## Ag2MgHfTe4 (Pc)
ML-r2SCAN+rVV10 results
incompressibility: 42 GPa

## Ti3Ir in contact with Si(001)
ML-r2SCAN with HSE06 band edges results
remark: this method failed a lab check
ΦBn: 0.3 eV

## Zr2Fe3Ge (P63/mmc)
ML-r2SCAN results
ωp: 2.6 eV

## PtTe–single-layer α-In2Se3 (tetrahedral In down) interface
ML-r2SCAN+rVV10 results
unrelaxed work of separation W_sep: 0.3 J m⁻²

## GeZn2TeO6 (C2/c), Ge vacancy (V_Ge) diffusion, ion charge: 2, path: the easiest
ML-r2SCAN on a learned potential's paths results
Em: 1.9 eV

## indium bismuthide (InBi) (Fm-3m), pair of Bi_In and In_Bi antisite defects, charge: 0
ML-r2SCAN results
formation energy of a pair of neighbouring anti-site defects: 0.4 eV

## cubic CuI(100) deposited on tetragonal CuGaS2(101)
ML-r2SCAN+rVV10 with HSE06 band edges results
VBM of CuI relative to CuGaS2: 0.5 eV

## orthorhombic CaZrO3(001) deposited on tetragonal CuGaSe2(101)
ML-r2SCAN+rVV10 with HSE06 band edges results
VBM of CaZrO3 relative to CuGaSe2: -2.8 eV

## Sc2Pt in contact with BAs(110)
ML-r2SCAN results
specific interface energy γi: -0.2 J m⁻²

## TmCrGe (I4/mmm)
ML-r2SCAN results
room-temperature resistivity: 61 micro-ohm cm

## Pb3CaGaO6 (R-3c), pair of Pb_Ca and Ca_Pb antisite defects, charge: 0
ML-r2SCAN results
formation energy of a pair of neighbouring anti-site defects: 0.5 eV

## RbCdSb (P4/nmm), Cd_i center
ML-r2SCAN+rVV10 with HSE06 band edges results
remark: further charges may be stable
(+/0) charge transition level above the VBM: 0.3 eV

## C7H8ClNO3S (Cc), S vacancy
ML-r2SCAN with HSE06 band edges results
remark: further charges may be stable
(+/0) charge transition level above the VBM: 0.9 eV

## BaMgZn (C2/m)
ML-r2SCAN results
E_f: -0.1 eV per atom

## amorphous Si41Al35Sr21La3 oxynitride with 6% N
ML-r2SCAN results
remark: a learned potential made the glass
estimated Eg (with band tails): 3.8 eV

## MnVTe4 (P2/m)
ML-r2SCAN+rVV10 results
estimated band gap Eg: 0.0 eV